Rough figures, taken from calculations and perturbed at random.

Modelling the Co host with Sn solute at T = 400 K with approximate r²SCAN, one finds that the minimum segregation energy is -1.4 eV.
We consider LiCoO2(10-14) on top of AlSb(110), for which the approximate r2SCAN+rVV10 with HSE06 band edges conduction band offset of LiCoO$_{2}$ with respect to AlSb is about 0.64 eV.
For reference, the approximate HSE06 (2-/4-) defect level above the top of the valence band for Mg on Hf's site next to Si on Hf's site in HfZrO4 (Pc, an ordered alloy) (remark: some electrons of Mg_Hf–Si_Hf(-4) may be the host's own; Mg_Hf–Si_Hf(-4) may not be converged) is about 5.40 eV.
The approximate PBE0 value of the (0/-) defect level above the top of the valence band for Ca incorporated on the Al sublattice neighboring Zn incorporated on the Al sublattice (Ca$_{\mathrm{Al}}$–Zn$_{\mathrm{Al}}$) in corundum (aluminium oxide) is about 1.9 eV.
Checked the approximate r²SCAN (+/0) defect level above the top of the valence band for Be incorporated on the Al sublattice neighboring Li incorporated on the Al sublattice (Be$_{\mathrm{Al}}$–Li$_{\mathrm{Al}}$) in aluminium nitride and got about -0.14 eV.
At the approximate HSE06 level, the E$_{b}$ (positive means attraction) for neutral defects for La incorporated on the Hf sublattice neighboring an O vacancy (La$_{\mathrm{Hf}}$–V$_{\mathrm{O}}$) in monoclinic ordered Hf$_{0.5}$Zr$_{0.5}$O$_{2}$ (Pc, ordered alloy) is about 3.83 eV.
Q: What is the approximate HSE06 change in ΔE$_{v}$ and ΔE$_{c}$ (Si$_{0.75}$Ge$_{0.25}$ − Si) for Pb in place of Ge or Si at the interface of Si0.75Ge0.25 on Si(110) (1.19×10¹⁴ per cm²) (remark: the alloy is an ordered stand-in)? A: about -0.01 eV.
The value we adopt for the approximate r2SCAN (VASP, relaxed) segregation energy E$_{seg}$ from the bulk of S for Ge in the film (site 8, with 4 Ti and 2 Ge as neighbours) at a contact of amorphous Ti0.50(Si,Ge)0.50 on Si0.5Ge0.5, wide sample 3 is about -3.40 eV.
The energy difference ΔE (N site in the 2nd GaN atomic plane minus main interfacial site) obtained with approximate HSE06 for P replacing N at the interface between Al$_{0.25}$Ga$_{0.75}$N and the GaN(0001) substrate (2D concentration of 2.85×10¹⁴ atoms per cm²) is 0.02 eV.
The approximate HSE06 + SOC conduction band offset of Si$_{0.5}$Ge$_{0.5}$ with respect to Si for the interface of Si with Si$_{1-x}$Ge$_{x}$ (x = 0.5) on Si(110) is about 0.31 eV.
With the approximate HSE06 functional, the 3D migration energy barrier E$_{m}$ for Sb migration by the vacancy mechanism in InGaAs2 (P-4m2, ordered zinc-blende, on As's site, paired with a vacancy of As, charge +1) works out to about 2.4 eV.
We report the approximate HSE06 metastable (5+/4+) defect level below the bottom of the conduction band for N on O's site next to Sr on Hf's site in HfZrO4 (Pc, an ordered alloy) as 5.00 eV.
At the approximate r2SCAN+rVV10 with HSE06 band edges level, the conduction band offset of SnSe$_{2}$ with respect to Mo$_{0.25}$W$_{0.75}$S$_{2}$ for the 2D heterostructure SnSe$_{2}$/Mo$_{x}$W$_{1-x}$S$_{2}$ (x = 0.25) is -0.86 eV.
For the Ga-doped a-Ti$_{0.50}$(Si,Ge)0.50/Si$_{0.5}$Ge$_{0.5}$ contact (sample 11, dopant on Ge site 6 of the film, next to 1 Ti, 4 Ge and 1 Si), the segregation energy E$_{seg}$ from the bulk at the approximate r2SCAN (VASP, unrelaxed) level of theory is about -0.3 eV.
Estimated energy of the lowest-lying structure found with net charge +2 and pair distance 3.61 Å, referenced to the closest pair for Cl incorporated on the C sublattice neighboring Sc incorporated on the Si sublattice (Cl$_{\mathrm{C}}$–Sc$_{\mathrm{Si}}$) in 4H-carborundum (P6$_{3}$mc) (approximate r²SCAN): 0.97 eV.
Approximate r²SCAN predicts the (0/2-) defect level above the top of the valence band for B incorporated on the C sublattice neighboring the H interstitial (B$_{\mathrm{C}}$–H$_{\mathrm{i}}$) in 4H-carborundum to be about 2.6 eV.
